ML-r2SCAN gives Hf/Ta site exchange in intermetallic Hf4TaRh5 (P4/mmm) (charge: 0) an antisite pair formation energy (nearby sites) of -0.2 eV.

ML-r2SCAN predicts that a (21-31)-oriented surface of Tb3TeO6(AlO3) (P63) has a surface formation energy of 1.4 J m-2.

ML-r2SCAN gives glassy Ga30.6Al9.6Sc3.5O37.7N18.6 (remark: a learned potential made the glass) a form. energy of -2.0 eV atom⁻¹.

ML-r2SCAN predicts that a neutral O vacancy in Ti7O11N2 (P1) (O-rich) has an E_f of 5.0 eV.

ML-r2SCAN gives intermetallic Ta3ZnNiPd2 (C2/m) a bulk modulus of 201 GPa.

ML-r2SCAN predicts that glassy Ga24.9Zn8Si7.2O59.8 (remark: a learned potential made the glass) has a static dielectric constant ε0 of 10.

ML-r2SCAN predicts that intermetallic La2CuAl3 (Imma) has a predicted Eg of 0.0 eV.

ML-HSE06 gives N on O's site in GdAc5O8 (P3m1) (remark: further charges may be stable) a charge-state transition level (0/-) referenced to the VBM of 0.3 eV.